Approximate values from a learned model for real and hypothetical materials.

HgSnTe4Tl2 (space group #121), (110) surface plane / ML-DFT (r2SCAN) / ionisation energy: 4.56 eV
BiCaPt3 (space group #129) / ML-PBEsol with spin–orbit coupling / ρ(300 K): 56 μΩ cm
ML ZrSe2/TiN (100) interface / ML-r2SCAN+rVV10 with HSE06 band edges (remark: this method failed a lab check) / φ_Bn: 0.18 eV
Al2C3V4 (space group #166) / ML-DFT (r2SCAN) / predicted bandgap energy: 0.00 eV
a-Ga29.2Al10.8O60 / ML-r2SCAN with HSE06's shift (remark: a learned potential made the glass; this method failed a lab check) / predicted optical band gap E_g from the Tauc plot: 3.66 eV
K2Mn8O22P2Sr (space group #33) / ML-r2SCAN+U and HSE06 / total (electronic + ionic) dielectric constant: 10.5
AuCu2 (space group #164), neutral Cu-site vacancy, Cu-rich growth conditions / ML-DFT (r2SCAN) / formation energy: 0.50 eV
Li3LaAs2 (space group R-3m) / ML-hybrid DFT (HSE06) / predicted bandgap energy: 0.99 eV
H-terminated diamond (001)–TaSn2 interface / ML-r2SCAN with HSE06 band edges (remark: this method failed a lab check) / φ_Bn: 4.91 eV
I-42d CuInS2(110) on C2/c PrNbO4(010) / ML-r2SCAN+rVV10 (remark: this method failed a lab check) / ideal work of separation (W_sep): 0.71 J/m2
In0.5Al0.5As0.9375P0.0625/In0.75Ga0.25As0.5P0.5 on In0.875Al0.125As(001) / ML-HSE06 with spin–orbit coupling (remark: this method failed a lab check) / conduction band lineup (In0.75Ga0.25As0.5P0.5 measured from In0.5Al0.5As0.9375P0.0625): -0.40 eV
AlInMg3 (space group #12) / ML-DFT (r2SCAN) / predicted bandgap energy: 0.00 eV
a-Hf29.3Bi4.4Mg2.9O53.9N9.5 / ML-r2SCAN with HSE06's shift (remark: a learned potential made the glass; this method failed a lab check) / predicted optical band gap E_g from the Tauc plot: 3.70 eV
Pu3Rb4S8Y (space group #166) / ML-r2SCAN+rVV10 / effective mass of holes: 7.9 m0
bilayer TaFe2Te3 / ML-r2SCAN+rVV10 (remark: this method failed a lab check) / work of adhesion (W_ad): 0.340 J/m2
BaGd4O13Sb2Zn (space group #62) / ML-DFT (r2SCAN) / predicted bandgap energy: 3.35 eV